Machine-learning estimates, not calculations

Crystal & Functional & Remark & Work of separation [J/m²] \\
\hline
orthorhombic niobium monoboride (010) on top of hexagonal LaZn$_{5}$ (11$\bar{2}$1) & ML-r²SCAN+rVV10 & - & 3.27 \\
rock-salt terbium arsenide (100) on top of cubic ruthenium monosilicide (100) & ML-r²SCAN+rVV10 & this method failed a lab check: work of separation & 2.07 \\
copper (001) coating on Ta-terminated ε-Fe2N-type ditantalum nitride (0001) & ML-r²SCAN+rVV10 & this method has passed no lab check, and failed one on pairs that react & 4.45 \\
aluminum (111) coating on M′-fergusonite-type yttrium tantalate (010) & ML-r²SCAN+rVV10 & this method failed a lab check: a work of adhesion's change between two substrates & 0.83 \\
P213 RhSi(110) on F-43m BP(110) & ML-r²SCAN+rVV10 & this method failed a lab check: work of separation & 2.3 \\
hexagonal zirconium (10$\bar{1}$1) on top of orthorhombic SrGa$_{2}$Te$_{4}$ (110) & ML-r²SCAN+rVV10 & this method failed a lab check: work of separation & 2.48 \\
WC-type molybdenum phosphide (10$\bar{1}$0) on top of tetragonal lutetium orthovanadate (110) & ML-r²SCAN+rVV10 & this method failed a lab check: work of separation & 0.6 \\
zirconium (0001) coating on boron nitride (110) (zinc blende type) & ML-r²SCAN+rVV10 & this method failed its lab check & 2.7 \\
cubic Ba$_{3}$SnO (100) on top of body-centered tetragonal indium (110) & ML-r²SCAN+rVV10 & - & 1.27 \\
cubic zinc aluminate (110) on top of perovskite lanthanum lutetium oxide (100) & ML-r²SCAN+rVV10 & - & 2.8 \\
tetragonal MnGa (001) on top of chalcopyrite copper aluminum ditelluride (001) & ML-r²SCAN+rVV10 & this method failed a lab check: work of separation & 1.88 \\
A15 trichromium silicide (100) on top of hexagonal manganese antimonide (10$\bar{1}$0) & ML-r²SCAN+rVV10 & - & 2.89 \\
CsCl-type thorium monotelluride (110) on top of hexagonal AuSn (0001) & ML-r²SCAN+rVV10 & - & 2.01 \\
orthorhombic ZrPtGe (100) on top of orthorhombic platinum monogermanide (001) & ML-r²SCAN+rVV10 & - & 3.34 \\
P4/mmm MnGa(001) on P63/mmc WSe2(0001) & ML-r²SCAN+rVV10 & this method failed a lab check: work of separation & 1.01 \\
Fm-3m Ag(110) on R-3m PtTe(0001) & ML-r²SCAN+rVV10 & - & 1.16 \\